Surrogate-model predictions

crystal & method & remark & result \\
\hline
P42/mnm V8N(110) on Fm-3m TiN(100) & ML-r²SCAN+rVV10 & - & ideal work of separation (W$_{sep}$) 4.05 J m⁻² \\
film of Na(100) on Ir(100) & ML-r²SCAN+rVV10 & - & ideal work of separation (W$_{sep}$) 2.09 J m⁻² \\
film of Nb(110) on Co$_3$O$_4$(110) & ML-r²SCAN+rVV10 & this method failed a lab check: work of separation & ideal work of separation (W$_{sep}$) 4.95 J m⁻² \\
Imm2 Cu2GeTe3(010) on R3m InSe(0001) & ML-r²SCAN+rVV10 & this method failed a lab check: work of separation & ideal work of separation (W$_{sep}$) 0.21 J m⁻² \\
film of YH$_2$(111) on Co$_2$Al$_9$(101) & ML-r²SCAN+rVV10 & - & ideal work of separation (W$_{sep}$) 1.87 J m⁻² \\
ReB$_2$(11$\bar{2}$0) (rhenium diboride structure) with a Mo(110) overlayer & ML-r²SCAN+rVV10 & this method has passed no lab check, and failed one on pairs that react & separation work 5.59 J m⁻² \\
Amm2 KNbO3(010) on Fm-3m Mg2Sn(110) & ML-r²SCAN+rVV10 & - & ideal work of separation (W$_{sep}$) 1.44 J m⁻² \\
film of Pm(0001) on SrMg$_2$Bi$_2$(0001) & ML-r²SCAN+rVV10 & this method failed a lab check: work of separation & ideal work of separation (W$_{sep}$) 1.53 J m⁻² \\
P6/mmm VB2(10-12) on I4/m Ti4O5(001) & ML-r²SCAN+rVV10 & - & ideal work of separation (W$_{sep}$) 2.97 J m⁻² \\
Ti(0001) on LaGaO3(100) (orthorhombic perovskite structure) & ML-r²SCAN+rVV10 & this method failed a lab check: a work of adhesion's change between two substrates & separation work 3.72 J m⁻² \\
film of LuIr$_2$(111) on Te(10$\bar{1}$0) & ML-r²SCAN+rVV10 & this method failed a lab check: work of separation & ideal work of separation (W$_{sep}$) 2.65 J m⁻² \\
Cmce Ga(001) on Fd-3m Pd13Te3(111) & ML-r²SCAN+rVV10 & - & ideal work of separation (W$_{sep}$) 3.24 J m⁻² \\
film of MoB(001) on AgScO$_2$(0001) & ML-r²SCAN+rVV10 & this method failed a lab check: work of separation & ideal work of separation (W$_{sep}$) 2.09 J m⁻² \\
film of Al(111) on cubic CdSe(111)A & ML-r²SCAN+rVV10 & this method failed a lab check: work of separation & ideal work of separation (W$_{sep}$) 0.76 J m⁻² \\
film of tetragonal MoO$_2$(100) on CdSnAs$_2$(101) & ML-r²SCAN+rVV10 & this method failed a lab check: work of separation & ideal work of separation (W$_{sep}$) 0.42 J m⁻² \\
P4/mmm CoPt(100) on P63/mmc Tm(0001) & ML-r²SCAN+rVV10 & - & ideal work of separation (W$_{sep}$) 4.98 J m⁻² \\
CaTiO$_3$(001) (orthorhombic perovskite structure) with a CuPd(110) overlayer & ML-r²SCAN+rVV10 & this method failed a lab check: a work of adhesion's change between two substrates & separation work 1.17 J m⁻² \\
film of AlN(10$\bar{1}$0) on KI(110) & ML-r²SCAN+rVV10 & - & ideal work of separation (W$_{sep}$) 0.58 J m⁻² \\
film of TiAlN$_2$(001) [rock salt (100)] on AlN(10$\bar{1}$0) & ML-r²SCAN+rVV10 & this method failed a lab check: work of separation & ideal work of separation (W$_{sep}$) 2.77 J m⁻² \\
Fm-3m Pt(111) on Fd-3m C(100) & ML-r²SCAN+rVV10 & this method failed a lab check: work of separation & ideal work of separation (W$_{sep}$) 4.42 J m⁻² \\
film of Bi$_4$Se$_3$(0001) on Rh(110) & ML-r²SCAN+rVV10 & - & ideal work of separation (W$_{sep}$) 2.23 J m⁻² \\
Fm-3m DyH2(111) on Fm-3m LaP(100) & ML-r²SCAN+rVV10 & this method failed a lab check: work of separation & ideal work of separation (W$_{sep}$) 1.15 J m⁻² \\
film of Fe(110) on YIr$_2$(100) & ML-r²SCAN+rVV10 & - & ideal work of separation (W$_{sep}$) 3.84 J m⁻² \\
film of KNbO$_3$(010) on CsCl(110) & ML-r²SCAN+rVV10 & - & ideal work of separation (W$_{sep}$) 0.68 J m⁻² \\
Fm-3m ScS(100) on Pnma GdGaO3(001) & ML-r²SCAN+rVV10 & this method failed a lab check: work of separation & ideal work of separation (W$_{sep}$) 1.84 J m⁻² \\
film of Pa(110) on MnPt(101) & ML-r²SCAN+rVV10 & - & ideal work of separation (W$_{sep}$) 3.84 J m⁻² \\
film of YGa$_2$(11$\bar{2}$0) on Ag(110) & ML-r²SCAN+rVV10 & - & ideal work of separation (W$_{sep}$) 1.99 J m⁻² \\
Pnma Pt2Ge3(100) on Pbcn Rh2S3(010) & ML-r²SCAN+rVV10 & this method failed a lab check: work of separation & ideal work of separation (W$_{sep}$) 2.24 J m⁻² \\
film of Ru(0001) on SrMg$_2$Bi$_2$(0001) & ML-r²SCAN+rVV10 & this method failed a lab check: work of separation & ideal work of separation (W$_{sep}$) 2.19 J m⁻² \\
Fm-3m Pd(110) on C2/m As2Te3(100) & ML-r²SCAN+rVV10 & this method failed a lab check: work of separation & ideal work of separation (W$_{sep}$) 2.41 J m⁻² \\
film of CuAl$_2$(101) on Bi$_2$O$_2$S(110) & ML-r²SCAN+rVV10 & this method failed a lab check: work of separation & ideal work of separation (W$_{sep}$) 0.96 J m⁻² \\
film of P$_2$O$_5$(100) on SrZrN$_2$(10$\bar{1}$4) & ML-r²SCAN+rVV10 & - & ideal work of separation (W$_{sep}$) 0.63 J m⁻² \\